# A fitted model's guesses (not first-principles results)

formula & method & shortest interfacial contact distance [Å] \\
\hline
P21/c LaTaO4(100) on P63/mmc LiO(10-10) & ML-r2SCAN+rVV10 & 1.9 \\
P63/mmc BN(0001) on I4/mcm W2B(001) & ML-r2SCAN+rVV10 & 2.3 \\
cubic Pt(100)/tetragonal BaHfN$_2$(001), lattice match 2 & ML-r2SCAN+rVV10 & 2.1 \\
Ia-3 Lu2O3(110) on I41/amd GdVO4(100) & ML-r2SCAN+rVV10 & 2.1 \\
tetragonal BaNb$_7$O$_9$(001)/triclinic Fe$_3$Al$_2$Si$_3$(001) & ML-r2SCAN+rVV10 & 1.8 \\
cubic TiCoSb(100)/tetragonal CuInS$_2$(101), lattice match 3 & ML-r2SCAN+rVV10 & 2.2 \\
Pnma SnS(100) on F-43m InP(110), fit 2 & ML-r2SCAN+rVV10 & 2.7 \\
tetragonal ZrAl$_3$(001)/hexagonal Pt$_2$B(10$\bar{1}$0) & ML-r2SCAN+rVV10 & 2.3 \\
Pnma CoB(001) on P-3m1 Ba5Nb4O15(0001) & ML-r2SCAN+rVV10 & 1.7 \\
Fm-3m CaF2(110) on P3m1 CuScS2(11-20) & ML-r2SCAN+rVV10 & 2.0 \\
Pmmn Cu3Al(001) on Pnma Ni2Si(001) & ML-r2SCAN+rVV10 & 2.3 \\
tetragonal MnPd(110)/cubic ZnS(110) & ML-r2SCAN+rVV10 & 2.4 \\
cubic NaF(100)/orthorhombic Zn$_2$PN$_3$(100) & ML-r2SCAN+rVV10 & 2.1 \\
cubic ZnSe(100)/orthorhombic Sb$_2$S$_3$(100) & ML-r2SCAN+rVV10 & 2.4 \\
tetragonal RbAgO(110)/hexagonal MoSe$_2$(0001) & ML-r2SCAN+rVV10 & 3.4 \\
Pnna SnWO4(110) on Fm-3m Mg2Si(111) & ML-r2SCAN+rVV10 & 2.0 \\
Pm-3m SrTiO3(110) on P-3m1 BaMg2P2(10-11) & ML-r2SCAN+rVV10 & 2.0 \\
rhombohedral NaBiO$_3$(0001)/tetragonal Mn$_3$Ga(001) & ML-r2SCAN+rVV10 & 1.9 \\
F-43m BAs(110) on P-3m1 ZrS2(0001) & ML-r2SCAN+rVV10 & 2.8 \\
cubic TaIr$_3$(100)/hexagonal YSi$_2$(10$\bar{1}$1) & ML-r2SCAN+rVV10 & 2.4 \\
cubic Na(100)/cubic TiPtGe(100), lattice match 3 & ML-r2SCAN+rVV10 & 2.9 \\
cubic Gd$_2$Ti$_2$O$_7$(110)/cubic SrMnO$_3$(111) & ML-r2SCAN+rVV10 & 1.9 \\
tetragonal Ir$_3$Si(101)/trigonal SnSe$_2$(0001) & ML-r2SCAN+rVV10 & 2.3 \\
monoclinic Nb$_2$O$_5$(100)/cubic TbTe(100) & ML-r2SCAN+rVV10 & 2.2 \\